Output of a DFT surrogate:

Pb3Zn3WS6(PS4)2 [P321] was studied in ML-HSE06, where its electronic permittivity equals 6.2.

Within ML-r²SCAN, Zn4MnO5 [Cm] is found to have an electronic permittivity by r2SCAN of 4.6.

YTaO4 [C2/c] was studied in ML-HSE06, where its electronic permittivity equals 4.1.

ZnGaCN3 [Cc] was studied in ML-r²SCAN, where its electronic permittivity equals 4.5.

Lu2OCl4 [Pnna] was studied in ML-HSE06, where its electronic permittivity equals 3.2.

Within ML-r²SCAN, SnGa2MgAs4 [I-42m] is found to have an electronic permittivity of 11.

Within ML-r2SCAN and r2SCAN+rVV10, Al2LaAs2P [P-1] is found to have an electronic permittivity of 11.

BeMgGe2N4 [I-4] was studied in ML-r²SCAN, where its electronic permittivity equals 4.9.

Within ML-r²SCAN, wurtz-stannite CdAg2SiS4 is found to have an electronic permittivity of 5.8.

NiCoAl2Li4F14 [P-1] was studied in ML-r2SCAN+U and HSE06, where its electronic permittivity equals 2.0.

CuCrBaS3 [Cmcm] was studied in ML-r²SCAN, where its electronic permittivity equals 9.

Within ML-HSE06, jokokuite (MnSO4·5H2O) is found to have an electronic permittivity of 2.3.

Within ML-r²SCAN, Ca2EuHoO6 [P21/c] is found to have an electronic permittivity of 4.6.

Within ML-PBEsol+U, WNiRa2O6 [Fm-3m] is found to have an electronic permittivity of 5.2.

Sr5As8 [C2/m] was studied in ML-r2SCAN and r2SCAN+rVV10, where its electronic permittivity equals 10.

Within ML-HSE06, Ta2ScZrO6 [P1] is found to have an electronic permittivity of 6.6.

TeW2SO8 [P-1] was studied in ML-HSE06, on the structure from r2SCAN+rVV10, where its electronic permittivity in HSE06 equals 4.6.

Within ML-r2SCAN+U and HSE06, Mo2SrO6 [C2/m] is found to have an electronic permittivity of 4.4.

VAu3S3 [R3c] was studied in ML-HSE06, where its electronic permittivity equals 10.

Within ML-r²SCAN, In2(TeO4)3 [R-3] is found to have an electronic permittivity by r2SCAN of 3.5.

Cs2MnTe2 [Ibam] was studied in ML-r2SCAN+rVV10 and HSE06, where its electronic permittivity equals 4.2.

TiDy2O5 [Pnma] was studied in ML-r²SCAN, where its electronic permittivity equals 4.2.

SnZn5F8 [I-4] was studied in ML-HSE06, where its electronic permittivity equals 3.2.

Within ML-r2SCAN+U and HSE06, RuScSr2O6 [P-1] is found to have an electronic permittivity of 5.2.